Properties predicted by machine learning (not calculations).

the interface of AlAs0.4375P0.5625 with Zn0.375Cd0.625S, (001) orientation, at the in-plane lattice constant of Ge was studied in ML-HSE06 + SOC (remark: this method failed a lab check), where its Ev(first layer) - Ev(second layer) equals 0.9 eV.
Within ML-HSE06 + SOC, the interface of MgS0.5Te0.5 with In0.4375Ga0.5625As0.9375P0.0625, (001) orientation, at the in-plane lattice constant of Al0.8125Ga0.1875As (remark: this method failed a lab check) is found to have an Ev(first layer) - Ev(second layer) of -0.8 eV.
the interface of In0.875Al0.125P with In0.5Al0.5As, (110) orientation, at the in-plane lattice constant of Ge was studied in ML-HSE06 + SOC (remark: this method failed a lab check), where its Ev(first layer) - Ev(second layer) equals -0.3 eV.
Within ML-HSE06 + SOC, InAs/Zn0.5625Mg0.4375Te on GaAs(001) (remark: this method failed a lab check) is found to have an Ev(first layer) - Ev(second layer) of 0.2 eV.
Within ML-HSE06 + SOC, In0.25Ga0.75As/Si0.375Ge0.5625Sn0.0625 on GaAs(001) (remark: this method failed a lab check) is found to have an Ev(first layer) - Ev(second layer) of -0.2 eV.
Within ML-HSE06 + SOC, the interface of GaAs with In0.4375Al0.0625Ga0.5As0.875Sb0.125, (001) orientation, at the in-plane lattice constant of In0.625Al0.375As (remark: this method failed a lab check) is found to have an Ev(first layer) - Ev(second layer) of 0.1 eV.
Within ML-HSE06 + SOC, the interface of In0.6875Al0.3125As0.625P0.375 with GaAs0.75Sb0.25, (001) orientation, at the in-plane lattice constant of InP (remark: this method failed a lab check) is found to have an Ev(first layer) - Ev(second layer) of -0.6 eV.
Within ML-HSE06 + SOC, Hg0.5625Zn0.4375S/AlAs0.75Sb0.25 on InP(001) (remark: this method failed a lab check) is found to have an Ev(first layer) - Ev(second layer) of -0.7 eV.
MgS0.5625Se0.4375/ZnSe on GaAs(001) was studied in ML-HSE06 + SOC (remark: this method failed a lab check), where its Ev(first layer) - Ev(second layer) equals -1.1 eV.
Within ML-HSE06 + SOC, InAs/AlAs0.125P0.875 on Al0.75Ga0.25As(001) (remark: this method failed a lab check) is found to have an Ev(first layer) - Ev(second layer) of 1.1 eV.
Within ML-HSE06 + SOC, the interface of In0.5625Ga0.4375As with GaAs, (001) orientation, at the in-plane lattice constant of Al0.125Ga0.875P (remark: this method failed a lab check) is found to have an Ev(first layer) - Ev(second layer) of 0.2 eV.
Within ML-HSE06 + SOC, Zn0.5625Cd0.4375Se/In0.25Ga0.75As0.75Sb0.25 on GaAs(001) (remark: this method failed a lab check) is found to have an Ev(first layer) - Ev(second layer) of -1.2 eV.
the interface of AlAs with InP, (001) orientation, at the in-plane lattice constant of GaAs was studied in ML-HSE06 + SOC (remark: this method failed a lab check), where its Ev(first layer) - Ev(second layer) equals -0.2 eV.
AlP/In0.25Al0.75As on InAs(001) was studied in ML-HSE06 + SOC (remark: this method failed a lab check), where its Ev(first layer) - Ev(second layer) equals -0.2 eV.
AlAs/Al0.875Ga0.125As0.8125P0.1875 on GaAs(001) was studied in ML-HSE06 + SOC (remark: this method failed a lab check), where its Ev(first layer) - Ev(second layer) equals 0.0 eV.
Within ML-HSE06 + SOC, the interface of InAs with In0.5Ga0.5As, (110) orientation, at the in-plane lattice constant of InP (remark: this method failed a lab check) is found to have an Ev(first layer) - Ev(second layer) of 0.2 eV.
the interface of In0.1875Ga0.8125As0.25P0.75 with AlAs, (001) orientation, at the in-plane lattice constant of GaP was studied in ML-HSE06 + SOC (remark: this method failed a lab check), where its Ev(first layer) - Ev(second layer) equals 0.2 eV.
Within ML-HSE06 + SOC, Al0.375Ga0.625As/In0.5Al0.1875Ga0.3125P on GaAs(001) (remark: this method failed a lab check) is found to have an Ev(first layer) - Ev(second layer) of 0.4 eV.
Within ML-HSE06 + SOC, the interface of GaAs0.1875Sb0.8125 with InP0.5Sb0.5, (001) orientation, at the in-plane lattice constant of GaAs (remark: this method failed a lab check) is found to have an Ev(first layer) - Ev(second layer) of 0.2 eV.
GaAs0.5Sb0.5/In0.125Al0.875As0.3125Sb0.6875 on GaAs0.9375Sb0.0625(001) was studied in ML-HSE06 + SOC (remark: this method failed a lab check), where its Ev(first layer) - Ev(second layer) equals 0.1 eV.
In0.25Al0.125Ga0.625As/InP on InP(001) was studied in ML-HSE06 + SOC (remark: this method failed a lab check), where its Ev(first layer) - Ev(second layer) equals 0.5 eV.
Within ML-HSE06 + SOC, Si0.75Ge0.15625Sn0.09375/Ge on Si0.75Ge0.25(001) (remark: this method failed a lab check) is found to have an Ev(first layer) - Ev(second layer) of -0.5 eV.
Within ML-HSE06 + SOC, In0.25Ga0.75As0.75Sb0.25/In0.9375Ga0.0625As0.1875P0.8125 on InP(110) (remark: this method failed a lab check) is found to have an Ev(first layer) - Ev(second layer) of 0.6 eV.
the interface of GaAs with In0.5Al0.5P, (001) orientation, at the in-plane lattice constant of InP was studied in ML-HSE06 + SOC (remark: this method failed a lab check), where its Ev(first layer) - Ev(second layer) equals 0.7 eV.